Estimated by a model fitted to DFT

According to ML-predicted r²SCAN+rVV10, P6/mmm TaB₂ (10-12) on an Imma BaAg₂ (112) substrate has a work of separation of 2.37 J/m². According to ML-predicted r²SCAN+rVV10, Pnna BiTaO₄ (010) on a Cmce BaSiN₂ (010) substrate has a work of separation of 0.58 J/m².